Approximate values: calculated results with some random noise added.

In the approximate HSE06 description of substitutional Mg on Ge or Si sites at the Ge/Si(111) interface (1.95 × 10¹⁴ atoms per square centimeter), the segregation energy (from the interior of Ge) is about 0.0 eV.
Turning to O on P's site next to Si on In's site in zinc-blende InP (F-43m), the approximate HSE06 transition level below conduction band (+2/0) amounts to 0.6 eV.
Approximate r2SCAN (VASP, relaxed, cutoff ev: 420, datasets: semicore) puts the segregation energy from the bulk for the amorphous Ti₀.₅₀(Si,Ge)0.50 contact to Si₀.₅Ge₀.₅ with Si replaced by P at film site 3 (sample 17, neighbouring atoms 3 Ti, 1 Ge and 2 Si) at about -0.78 eV.
The entry for nickel-vacancy-assisted migration of nickel-site ruthenium in fcc nickel records the approximate r2SCAN vacancy formation energy as 1.64 eV.
Evaluating the metastable transition level above valence band (+2/+1) for Al_Mg–F_O in periclase (magnesium oxide) with approximate r2SCAN gives about 5.05 eV.
In approximate r2SCAN+rVV10 with HSE06 band edges, the hole barrier from the lower sheet into the upper associated with a BiOI/MoSi₂N₄ heterobilayer (remark: this method failed a lab check: barrier for holes) is 1.05 eV.
Q: What is the approximate r2SCAN+rVV10 work of separation for a cubic ScAl₃(110)/cubic BAs(110) junction (remark: this method failed a lab check: work of separation)? A: about 2.45 J/m².
Density functional theory with approximate HSE06 puts the energy relative to the main interface site (in place of Ga, in the interior of GaAs) for substitutional Ge on the Al or Ga site at the Al₀.₅Ga₀.₅As/GaAs(001) heterointerface (1.56 × 10¹⁴ atoms per square centimeter) at about 0.02 eV.
As for As substituting for Si in atomic layer 2 (site 3, coordinated by 1 Ti, 2 Ge and 2 Si) in sample 2 of an amorphous Ti₀.₆₂(Si,Ge)0.38 contact on Si₀.₅Ge₀.₅, the shift of the electron barrier with approximate HSE06 + SOC comes out at -0.2 eV.
If you need the shift of the band offsets (In0.25Ga0.75As less GaAs) for substitutional P on the As site at the In₀.₂₅Ga₀.₇₅As/GaAs(001) interface (1.56 × 10¹⁴ atoms per square centimeter), approximate r2SCAN gives 0.0 eV.
The approximate HSE06 result for the binding energy (positive if they attract) (N_O(-1) + Cu_i(-1) → N_O–Cu_i(-2)) of N on O's site next to interstitial Cu in alpha-quartz SiO2 (P3221) (remark: the host may rearrange around N_O–Cu_i(-2); the host may rearrange around Cu_i(-1)) is about 0.4 eV.
Note that the approximate r2SCAN transition level above valence band (+4/+2) for C_N–Si_N in β-silicon nitride (remark: the host may rearrange around C_N–Si_N(+4); C_N–Si_N(+4) may not be converged; the host may rearrange around C_N–Si_N(+2)) is about -0.34 eV.
For Sc in place of Al, Ga or In at the interface of In0.5Al0.5As on In0.5Ga0.5As(001) (1.44×10¹⁴ per cm²), approximate HSE06 gives the energy relative to the main interface site (in place of Ga, in the interior of In0.5Ga0.5As) as about 0.07 eV.
Within the approximate r2SCAN approximation, the free energy of segregation to grain boundaries for a solid solution of silicon in tungsten at a temperature of 900 K takes the value about -1.19 eV.
Within the approximate r2SCAN+rVV10 with HSE06 band edges approximation, the conduction offset (film less substrate) for trigonal MgBe₂N₂(101̄1)/cubic CrN(100) takes the value about 3.56 eV.
The short answer is that the approximate HSE06 segregation energy (from the interior of Al0.5Ga0.5As) for substitutional O on the As site at the Al₀.₅Ga₀.₅As/GaAs(001) interface (1.56 × 10¹⁴ atoms per square centimeter) is about -0.01 eV.
The approximate HSE06 prediction for the metastable transition level below conduction band (-2/-3) of Al_Hf–Sn_Hf in monoclinic hafnium oxide is about 1.6 eV.
Approximate HSE06 | Cl_O–N_O in cuprite cuprous oxide (remark: Cl_O–N_O can rearrange into a lower defect) | binding energy (positive if they attract) (Cl_O(+1) + N_O(-1) → Cl_O–N_O(0)) | 0.9 eV
